Output of a DFT surrogate for known or invented materials (not first-principles results)

film of potassium magnesium fluoride (100) [Pm-3m] on molybdenum ditelluride (0001) [P6_3/mmc] by ML-r²SCAN+rVV10 with HSE06 band edges -> valence band step from MoTe2 to KMgF3 -4.1 eV
Fm-3m SrS(100) on P63/m Si3N4(0001) by ML-r²SCAN+rVV10 with HSE06 band edges -> valence band step from Si3N4 to SrS -0.8 eV
film of silicon carbide (110) [F-43m] on AgIn5Se8(001) [P-42m] by ML-r²SCAN+rVV10 with HSE06 band edges -> valence band step from AgIn5Se8 to SiC -0.5 eV
P-43m Cu3TaSe4(110) on Pnma MoO3(100) by ML-r²SCAN+rVV10 with HSE06 band edges -> valence band step from MoO3 to Cu3TaSe4 2.6 eV
film of potassium chloride (100) [Fm-3m] on barium metaplumbate (121) [Imma] by ML-r²SCAN+rVV10 with HSE06 band edges -> valence band step from BaPbO3 to KCl -1.3 eV
film of zinc telluride (111)B [F-43m] on BaMg2P2(0001) [P-3m1] by ML-r²SCAN+rVV10 with HSE06 band edges -> valence band step from BaMg2P2 to ZnTe 0.0 eV
P42/nmc ZrO2(100) on I4/mcm Ba3SiO5(112) by ML-r²SCAN+rVV10 with HSE06 band edges -> valence band step from Ba3SiO5 to ZrO2 -1.7 eV
P63mc CdSe(0001)A on I-42m Cu2HgSiTe4(110) by ML-r²SCAN+rVV10 with HSE06 band edges -> valence band step from Cu2HgSiTe4 to CdSe -0.7 eV
film of gadolinium orthogallate (100) [Pnma] on yttrium fluoride (010) [Pnma] by ML-r²SCAN+rVV10 with HSE06 band edges (remark: 4f levels left out) -> valence band step from YF3 to GdGaO3 2.6 eV
film of silver metasilicate (010) [P2_12_12_1] on sodium bromide (100) [Fm-3m] by ML-r²SCAN+rVV10 with HSE06 band edges -> valence band step from NaBr to Ag2SiO3 1.1 eV
film of aluminum nitride (10-10) [P6_3mc] on tungsten diselenide (0001) [P6_3/mmc] by ML-r²SCAN+rVV10 with HSE06 band edges -> valence band step from WSe2 to AlN -1.5 eV
P63/mmc InSe(0001) on Pnma BaCu2Se2(101), fit 2 by ML-r²SCAN+rVV10 with HSE06 band edges -> valence band step from BaCu2Se2 to InSe -0.9 eV
film of zinc indium telluride (001) [I-4] on magnesium fluoride (110) [P4_2/mnm] by ML-r²SCAN+rVV10 with HSE06 band edges -> valence band step from MgF2 to ZnIn2Te4 6.2 eV
Pm-3m Mg3NF3(100) on R-3m RbLaS2(10-14), fit 2 by ML-r²SCAN+rVV10 with HSE06 band edges -> valence band step from RbLaS2 to Mg3NF3 -0.6 eV
film of OsAl2(001) [I4/mmm] on copper gallium sulfide (110) [I-42d] by ML-r²SCAN+rVV10 with HSE06 band edges -> valence band step from CuGaS2 to OsAl2 0.3 eV
R-3m Ge4As2Te7(0001) on Pnma LaLuO3(100) by ML-r²SCAN+rVV10 with HSE06 band edges -> valence band step from LaLuO3 to Ge4As2Te7 2.2 eV
film of zinc telluride (110) [F-43m] on zinc gallate (111) [Fd-3m] by ML-r²SCAN+rVV10 with HSE06 band edges -> valence band step from ZnGa2O4 to ZnTe 2.4 eV
P-3m1 MgCl2(0001) on P63/mmc InGaO3(0001) by ML-r²SCAN+rVV10 with HSE06 band edges -> valence band step from InGaO3 to MgCl2 -1.0 eV
film of cadmium sulfide (11-20) [P6_3mc] on cadmium telluride (100) [F-43m] by ML-r²SCAN+rVV10 with HSE06 band edges -> valence band step from CdTe to CdS -1.0 eV
film of SrSi6N8(100) [Imm2] on tin telluride (100) [Fm-3m] by ML-r²SCAN+rVV10 with HSE06 band edges -> valence band step from SnTe to SrSi6N8 -2.9 eV
film of yttrium orthosilicate (11-1) [C2/c] on strontium oxide (100) [Fm-3m] by ML-r²SCAN+rVV10 with HSE06 band edges -> valence band step from SrO to Y2SiO5 -1.1 eV
film of magnesium dititanate (001) [Cmcm] on strontium orthovanadate (0001) [R-3m] by ML-r²SCAN+rVV10 with HSE06 band edges -> valence band step from Sr3V2O8 to MgTi2O5 0.3 eV
film of lanthanum oxyorthosilicate (100) [P2_1/c] on lithium fluoride (100) [Fm-3m] by ML-r²SCAN+rVV10 with HSE06 band edges -> valence band step from LiF to La2SiO5 3.0 eV
I4/mmm SrO2(001) on R-3c Al2O3(01-12) by ML-r²SCAN+rVV10 with HSE06 band edges -> valence band step from Al2O3 to SrO2 0.9 eV
film of selenium(10-10) [P3_121] on LaAsTe(001) [Pnma] by ML-r²SCAN+rVV10 with HSE06 band edges -> valence band step from LaAsTe to Se -0.6 eV
film of neodymium oxytelluride (103) [I4/mmm] on Bi2Al4O9(001) [Pbam] by ML-r²SCAN+rVV10 with HSE06 band edges (remark: 4f levels left out) -> valence band step from Bi2Al4O9 to Nd2O2Te 2.1 eV
Pa-3 PtAs2(100) on I-4 Cu2ZnSnS4(001), fit 2 by ML-r²SCAN+rVV10 with HSE06 band edges -> valence band step from Cu2ZnSnS4 to PtAs2 0.3 eV
film of germanium selenide (001) [Pnma] on strontium bismuth tantalate (100) [Cmc2_1] by ML-r²SCAN+rVV10 with HSE06 band edges -> valence band step from SrBi2Ta2O9 to GeSe 2.9 eV
R3m ZrCl2(0001) on Fd-3m Si(110) by ML-r²SCAN+rVV10 with HSE06 band edges -> valence band step from Si to ZrCl2 0.3 eV
film of lead selenide (110) [Fm-3m] on vanadium tetrasulfide (010) [C2/c] by ML-r²SCAN+rVV10 with HSE06 band edges -> valence band step from VS4 to PbSe 0.8 eV
film of ScNiSb(100) [F-43m] on lithium telluride (111) [Fm-3m] by ML-r²SCAN+rVV10 with HSE06 band edges -> valence band step from Li2Te to ScNiSb 2.3 eV
film of Si3Ge(112) [P-4m2] [diamond structure (110)] on boron nitride (110) [F-43m] by ML-r²SCAN+rVV10 with HSE06 band edges -> valence band step from BN to Si3Ge 2.6 eV